ML-G0W0 with spin-orbit coupling gives CuHgFeS3 [R3] a predicted VBM–CBM gap of 0.83 eV.

ML-r2SCAN with HSE06's shift predicts that amorphous Hf51Al26Mo23 oxide (remark: a learned potential made the glass; this method failed a lab check) has a predicted Tauc gap energy ET of 3.96 eV.

an ML model of a learned potential gives amorphous Ga8Ge18Se59S15 a density of 3.82 g cm⁻³.

ML-PBEsol gives the (111) surface of Mg8PdIn2 [I4/mmm] a specific surface energy of 0.76 J m-2.

ML-r2SCAN+rVV10 predicts that VGaS4 [P-6m2] has a bulk modulus of 36.4 GPa.

ML-r2SCAN+U predicts that Sr9Ni7O21 [P1] has a predicted VBM–CBM gap of 1.12 eV.

ML-r2SCAN+D3 gives amorphous Ge42Si7S51 (remark: a learned potential made the glass) a ΔEf of -0.25 eV per atom.

ML-r2SCAN with HSE06's shift predicts that amorphous Ga47Ge22P31 (remark: a learned potential made the glass; this method failed a lab check) has a predicted Tauc gap energy ET of 1.29 eV.

ML-r²SCAN gives a neutral nitrogen monovacancy (VN) in RhTi4N3 [I4mm] (at the N-rich extreme) a ΔEf of 2.96 eV.

ML-r2SCAN and r2SCAN+rVV10 predicts that BaHfSe3 [P-1] has an ε∞ of 8.2.

ML-r²SCAN predicts that the (011) surface of La2NiSi2 [Cmcm] has a work function of 3.05 eV.

ML-r²SCAN predicts that the (11-20) surface of Mg4IrO6 [R-3c] has a specific surface energy of 1.17 J m-2.

ML-r²SCAN predicts that SrMg5Zn2Ni6Sn5 [Pm] has an ωp of 3.99 eV.

ML-r2SCAN+rVV10 predicts that amorphous Al72Ti21La7 oxide (remark: a learned potential made the glass) has an elastic modulus (E) of 142 GPa.

ML-r2SCAN with HSE06's shift gives amorphous 70.2La2O3·22.1Ta2O5·7.7TiO2 (remark: a learned potential made the glass; this method failed a lab check) a predicted Tauc gap energy ET of 4.97 eV.

ML-HSE06 gives ZrTi2Pt3O12 [Pbcn] a predicted VBM–CBM gap of 2.52 eV.